Predictions of a model fitted to DFT for possibly hypothetical materials:

| compound | symmetry | functional | theoretical density [g/cc] |
|---|---|---|---|
| Ho2PbTe | P4/nmm | ML-r²SCAN | 9.3 |
| cubic Ni4AgBi | F-43m, No. 216 | ML-r²SCAN | 11.0 |
| C16H16N2O | P-1 | ML-r2SCAN+rVV10 | 1.34 |
| monoclinic K6MnS4 | P2_1, No. 4 | ML-r2SCAN+rVV10 | 2.15 |
| orthorhombic HfRuAl3Fe2Ge | Pmmm, No. 47 | ML-r²SCAN | 7.85 |
| CuZnBi6 | R3m | ML-r2SCAN+rVV10 | 9.6 |
| trigonal ScAlV2N4 | P-3m1, No. 164 | ML-r²SCAN | 5.24 |
| cubic FeIrPdCu | F-43m, No. 216 | ML-r²SCAN | 13.2 |